A fitted model's guesses.

Ba₂GaTiS₅ (barium gallium titanium sulfide) (Pbam); ML-HSE; predicted energy gap: 2.05 eV
K₃As (potassium arsenide) (P6₃/mmc); ML-r2SCAN+rVV10; G: 7.9 GPa